Estimated by a model fitted to DFT

crystal; theory; remark; ideal work of separation (W_sep) [J/m2]
film of monoclinic As2Te3(001) on rhombohedral BiI3(01-12); surrogate r2SCAN+rVV10; -; 0.2
film of ZrSi2-type HfGe2(010) on wurtz-stannite Cu2HgSiS4(010); surrogate r2SCAN+rVV10; this method failed a lab check: work of separation; 1.3
Fd-3m YIr2(100) on Fm-3m Cu(111); surrogate r2SCAN+rVV10; -; 3.2
P63/mmc TiSe(10-10) on Cmc21 BaMgF4(010); surrogate r2SCAN+rVV10; this method failed a lab check: work of separation; 0.3